## KPbPS4 [Pnma]
ML-r2SCAN+rVV10 results
minimum lattice thermal conductivity: 0.369 W m⁻¹ K⁻¹